Machine-learning estimates, not calculations

crystal; functional; remark; result
P63/mmc Nb2GaC(0001) on Pna21 CdP2(110); surrogate r2SCAN+rVV10; this method failed a lab check: work of separation; separation work 2.9 J/m²
orthorhombic NiB(010)/tetragonal V3B2(110); surrogate r2SCAN+rVV10; -; separation work 4.77 J/m²
tetragonal InBi(102)/orthorhombic Zn2PN3(100); surrogate r2SCAN+rVV10; this method failed a lab check: work of separation; separation work 0.65 J/m²
P4/mmm MnPt(001) on P4/nmm PbBrF(001); surrogate r2SCAN+rVV10; this method failed a lab check: work of separation; separation work 0.74 J/m²
cubic HfO2(111)/orthorhombic BaCO3(001); surrogate r2SCAN+rVV10; -; separation work 0.39 J/m²
cubic LaSb(100)/cubic ScNi2(110); surrogate r2SCAN+rVV10; -; separation work 2.25 J/m²
cubic Au(111)/orthorhombic Pd3Te2(010); surrogate r2SCAN+rVV10; -; separation work 1.81 J/m²
Ag(111)/CaF2(110) interface; surrogate r2SCAN+rVV10; this method failed a lab check: a work of adhesion's change between two substrates; ideal work of separation (W_sep) 0.48 J/m²